| Compound | Functional | Remark | n-type Schottky barrier height [eV] |
|---|---|---|---|
| Fd-3m LiGa(110) on P21/c La2SiO5(010) | ML-r2SCAN+rVV10 with HSE06 band edges | this method failed a lab check | 2.1 |
| triclinic HfZrO<sub>4</sub> (001) [baddeleyite (001)] covered by trigonal Ta<sub>2</sub>N (10-10) | ML-r2SCAN+rVV10 with HSE06 band edges | this method failed a lab check | 1.2 |